# Estimates from a network trained on simulations (not simulated directly)

Gd3AlO6 in Cmc21 | ML-r2SCAN and HSE06 | static dielectric constant 14.3
O5Sc2Sn in Cc | ML-r2SCAN and r2SCAN+rVV10 | static dielectric constant 13.9
KLa2O6Ta in P21/c | ML-HSE | static dielectric constant 24.0
O3SbSc in Cmcm | ML-r²SCAN | static dielectric constant 25.1